Estimated by a model fitted to DFT

At the surrogate r2SCAN+rVV10 level, the ZnSnF6(01-12)/CaPdF6(01-12) interface shows an interfacial work of separation of 0.88 J/m^2.
According to surrogate r2SCAN+rVV10, the CaTi2O4(001)/Mg(10-11) interface has an interfacial work of separation of 1.25 J/m^2.